Machine-learning estimates, not calculations

ML-r2SCAN+rVV10 run on Fd-3m Si(110) on Pbcn AlTaO4(010) finished: ideal work of separation = 1.1 J m-2
ML-r2SCAN+rVV10 run on Fm-3m Ir(110) on P63/m LaBr3(10-10) (remark: this method failed a lab check: work of separation) finished: ideal work of separation = 0.8 J m-2
ML-r2SCAN+rVV10 run on Hf-ended SrHfO3 (101) (orthorhombic perovskite structure) with a K (110) overlayer (remark: this method failed a lab check: a work of adhesion's change between two substrates) finished: ideal work of separation = 0.7 J m-2
ML-r2SCAN+rVV10 run on MgRh2O4 (100) on a ZnIn2Te4 (100) substrate finished: ideal work of separation = 1.5 J m-2
ML-r2SCAN+rVV10 run on LaCuO3 (11-20) on a LaTaO4 (100) substrate (remark: this method failed a lab check: work of separation) finished: ideal work of separation = 1.5 J m-2
ML-r2SCAN+rVV10 run on TiSi2 (010) (C49 structure) with a Pb (001) overlayer (remark: this method has passed no lab check, and failed one on pairs that react) finished: ideal work of separation = 1.3 J m-2
ML-r2SCAN+rVV10 run on Pm-3m Ni3Si(110) on P4/mmm CuAu(001) finished: ideal work of separation = 4.1 J m-2
ML-r2SCAN+rVV10 run on NbB2 (0001) on a MnIr (112) substrate finished: ideal work of separation = 4.8 J m-2